Formula, Symmetry, System, Functional, "Isotopically pure average lattice thermal conductivity at 300 K (r2SCAN, BTE) [W m⁻¹ K⁻¹]"
GaTiAsO6, P42nm, temperature: 300, ML-r2SCAN meta-GGA, 12.8